Machine-learning estimates, not calculations

3C-SiC, In_i diffusion, charge state +3 | estimated r²SCAN | migration barrier 3.27 eV
C (space group Fd-3m), Mn migration by the vacancy mechanism, diamond-cubic, on C's site, paired with a vacancy of C, charge -2 | ML-r²SCAN | migration barrier 6.79 eV
monoclinic HfO2 (space group P2_1/c), C_Hf-Lu_Hf complex | estimated HSE06 (remark: shallow levels aren't counted) | (0/1-) charge transition level above the VBM 1.09 eV
Cu2O (space group Pn-3m), In_Cu-Mn_i complex | ML-HSE06 (remark: shallow levels aren't counted) | (3+/2+) charge transition level below the CBM 1.95 eV
2H-WSe2, K_W-Na_W complex | surrogate HSE06 | binding energy Eb ((K_W-Na_W)• from K_W• + Na_W×, positive means attraction) 2.69 eV
MgO, Cu_Mg-N_O complex | ML-estimated HSE06 (remark: shallow levels aren't counted) | (0/1-) charge transition level above the VBM 2.4 eV
corundum Al2O3, Ga_i diffusion, charge state -1 | ML-r²SCAN | migration barrier 1.58 eV
monoclinic ZrO2 (space group P2_1/c), Ta_Zr-Te_O complex | ML-predicted HSE06 | binding energy Eb (neutral pair from neutral constituents, positive means attraction) 0.46 eV
tetragonal SrTiO3, Al_i diffusion, charge state +3 | ML-r²SCAN | migration barrier 1.04 eV
2H-MoS2 (space group P63/mmc), vacancy of Mo next to interstitial Ni | ML-HSE06 | binding energy Eb ((V_Mo-Ni_i)′ from V_Mo′ + Ni_i×, positive means attraction) 1.87 eV
cassiterite (SnO2), Hf_Sn-V_Sn complex | estimated HSE06 | binding energy Eb (EF at the CBM, positive means attraction) 0.9 eV
Si, Ti_Si-Ni_i complex | ML-HSE06 (remark: shallow levels aren't counted) | (1+/0) charge transition level below the CBM 0.97 eV
GaSb (space group F-43m), vanadium migration by the interstitial mechanism, zinc-blende, charge 0 | surrogate r²SCAN | migration barrier 0.95 eV
Ge, Te_Ge-F_i complex | ML-HSE06 | binding energy Eb ((Te_Ge-F_i)• from Te_Ge•• + F_i′, positive means attraction) 0.79 eV
anatase (TiO2), Al_Ti-Cu_i complex | estimated HSE06 | binding energy Eb ((Al_Ti-Cu_i)•• from Al_Ti× + Cu_i••, positive means attraction) 0.54 eV
bixbyite In2O3 (space group Ia-3), Be on In's site next to a vacancy of In | ML-estimated HSE06 | binding energy Eb ((Be_In-V_In)× from Be_In× + V_In×, positive means attraction) 1.2 eV